- GaAs1−xSbx (x = 0.75)/InxAl1−xAs (x = 0.25) interface on a (001) Zn0.75Cd0.25Te substrate: ML-HSE06+SOC (remark: this method failed a lab check) valence band offset ΔE_v (positive if lower in In0.25Al0.75As) 0.7 eV
- In0.5625Al0.4375Sb/In0.75Al0.25Sb on GaSb(001): ML-HSE06+SOC (remark: this method failed a lab check) valence band offset ΔE_v (positive if lower in In0.75Al0.25Sb) -0.1 eV
- Cd0.0625Mg0.9375Se0.9375Te0.0625/GaAs1−xSbx (x = 0.375) interface on a (001) InP substrate: ML-HSE06+SOC (remark: this method failed a lab check) valence band offset ΔE_v (positive if lower in GaAs0.625Sb0.375) -1.8 eV
- In0.0625Al0.0625Ga0.875Sb/InAs1−xPx (x = 0.9375) interface on a (001) InAs substrate: ML-HSE06+SOC (remark: this method failed a lab check) valence band offset ΔE_v (positive if lower in InAs0.0625P0.9375) 0.8 eV
- InxGa1−xAs (x = 0.4375)/HgxZn1−xS (x = 0.5) interface on a (110) Si0.5Ge0.5 substrate: ML-HSE06+SOC (remark: this method failed a lab check) valence band offset ΔE_v (positive if lower in Hg0.5Zn0.5S) 1.2 eV
- CdSe1−xTex (x = 0.0625)/ZnSe1−xTex (x = 0.1875) interface on a (001) GaP substrate: ML-HSE06+SOC (remark: this method failed a lab check) valence band offset ΔE_v (positive if lower in ZnSe0.8125Te0.1875) 0.0 eV
- InxGa1−xAs (x = 0.25)/InxAl1−xP (x = 0.9375) interface on a (001) InP substrate: ML-HSE06+SOC (remark: this method failed a lab check) valence band offset ΔE_v (positive if lower in In0.9375Al0.0625P) 0.5 eV
- AlAs1−xSbx (x = 0.75)/InxGa1−xP (x = 0.125) interface on a (001) GaSb substrate: ML-HSE06+SOC (remark: this method failed a lab check) valence band offset ΔE_v (positive if lower in In0.125Ga0.875P) 0.0 eV
- ZnTe/In0.1875Ga0.8125As0.5Sb0.5 interface on a (001) InP substrate: ML-HSE06+SOC (remark: this method failed a lab check) valence band offset ΔE_v (positive if lower in In0.1875Ga0.8125As0.5Sb0.5) -0.4 eV
- ZnxCd1−xSe (x = 0.25)/AlAs interface on a (001) InAs substrate: ML-HSE06+SOC (remark: this method failed a lab check) valence band offset ΔE_v (positive if lower in AlAs) -0.6 eV
- In0.9375Ga0.0625As0.25P0.75/HgxZn1−xTe (x = 0.0625) interface on a (001) GaSb substrate: ML-HSE06+SOC (remark: this method failed a lab check) valence band offset ΔE_v (positive if lower in Hg0.0625Zn0.9375Te) -0.1 eV
- AlAs0.875P0.125/Zn0.4375Cd0.5625S0.6875Se0.3125 on GaAs(001): ML-HSE06+SOC (remark: this method failed a lab check) valence band offset ΔE_v (positive if lower in Zn0.4375Cd0.5625S0.6875Se0.3125) 0.7 eV
- Si1−xGex (x = 0.3125)/Si0.71875Ge0.25Sn0.03125 interface on a (001) GaAs substrate: ML-HSE06+SOC (remark: this method failed a lab check) valence band offset ΔE_v (positive if lower in Si0.71875Ge0.25Sn0.03125) 0.0 eV
- Al0.875Ga0.125As0.625Sb0.375/In0.5625Ga0.4375As on InP(001): ML-HSE06+SOC (remark: this method failed a lab check) valence band offset ΔE_v (positive if lower in In0.5625Ga0.4375As) 0.0 eV
- GaAs1−xSbx (x = 0.8125)/In0.6875Al0.3125As0.6875Sb0.3125 interface on a (001) InP substrate: ML-HSE06+SOC (remark: this method failed a lab check) valence band offset ΔE_v (positive if lower in In0.6875Al0.3125As0.6875Sb0.3125) 0.4 eV
- InxGa1−xP (x = 0.5)/GaAs1−xPx (x = 0.25) interface on a (001) AlAs0.25P0.75 substrate: ML-HSE06+SOC (remark: this method failed a lab check) valence band offset ΔE_v (positive if lower in GaAs0.75P0.25) -0.3 eV
- In0.6875Ga0.3125As0.8125P0.1875/HgxMg1−xS (x = 0.6875) interface on a (001) InP substrate: ML-HSE06+SOC (remark: this method failed a lab check) valence band offset ΔE_v (positive if lower in Hg0.6875Mg0.3125S) 0.9 eV
- InxGa1−xP (x = 0.1875)/AlP1−xSbx (x = 0.5625) interface on a (001) GaAs substrate: ML-HSE06+SOC (remark: this method failed a lab check) valence band offset ΔE_v (positive if lower in AlP0.4375Sb0.5625) -0.5 eV
- InAs/In0.4375Ga0.5625Sb on In0.25Al0.75Sb(001): ML-HSE06+SOC (remark: this method failed a lab check) valence band offset ΔE_v (positive if lower in In0.4375Ga0.5625Sb) -0.5 eV
- In0.25Al0.625Ga0.125As/Si0.59375Ge0.40625 on GaAs(110): ML-HSE06+SOC (remark: this method failed a lab check) valence band offset ΔE_v (positive if lower in Si0.59375Ge0.40625) -0.4 eV
- ZnxCd1−xSe (x = 0.1875)/InP interface on a (001) In0.125Al0.875Sb substrate: ML-HSE06+SOC (remark: this method failed a lab check) valence band offset ΔE_v (positive if lower in InP) -0.5 eV
- GaAs1−xSbx (x = 0.5625)/AlAs1−xPx (x = 0.9375) interface on a (001) InP substrate: ML-HSE06+SOC (remark: this method failed a lab check) valence band offset ΔE_v (positive if lower in AlAs0.0625P0.9375) 1.1 eV
- In0.6875Al0.125Ga0.1875As0.1875P0.8125/HgxCd1−xS (x = 0.1875) interface on a (001) InP substrate: ML-HSE06+SOC (remark: this method failed a lab check) valence band offset ΔE_v (positive if lower in Hg0.1875Cd0.8125S) 0.8 eV
- In0.625Al0.3125Ga0.0625As/Zn0.5625Cd0.4375S on GaAs(001): ML-HSE06+SOC (remark: this method failed a lab check) valence band offset ΔE_v (positive if lower in Zn0.5625Cd0.4375S) 1.5 eV